Surrogate-model predictions

We ran surrogate HSE06 on P_{i} diffusion in rock-salt magnesium oxide (q = +1) and found that its migration barrier is 1.35 eV. We ran ML-estimated r2SCAN on Sb_{i} diffusion in fluorite-type calcium fluoride (q = +1) and found that its migration barrier is 1.1 eV. When Au_{i} diffusion in tetragonal zirconia (q = +1) is calculated with ML-predicted r2SCAN, the migration barrier is 1.08 eV. When Cr_{i} diffusion in diamond-cubic germanium (q = 0) is calculated with estimated r2SCAN, the migration barrier is 0.4 eV. We ran ML-r2SCAN on the Si–vacancy pair moving on the Se sublattice in zinc-blende ZnSe (q = -2) and found that its migration barrier is 2.42 eV. We ran ML-r2SCAN on N migration by the vacancy mechanism in SiC (P63mc) (4H, on C's site, paired with a vacancy of C, charge +3) and found that its migration barrier is 4.25 eV. We ran ML-estimated HSE06 on P migration by the interstitial mechanism in HfO2 (Pca21) (polar orthorhombic, charge +1) and found that its migration barrier is 1.11 eV. When N_{i} diffusion in zircon-type hafnium silicate (q = -1) is calculated with estimated r2SCAN, the migration barrier is 1.32 eV.